At the ML-r2SCAN level, Rh5Ge4 (R3) shows a Poisson ratio of 0.356. According to ML-r2SCAN, tetragonal La₄Co₃Ga₁₆ (P4/mmm) has a Poisson ratio of 0.216. According to ML-r2SCAN, Nb2ZnSi2 (C2/m) has a Poisson ratio of 0.256. At the ML-r2SCAN level, Mn2AuCr9 (P4/mmm) shows a Poisson ratio of 0.169.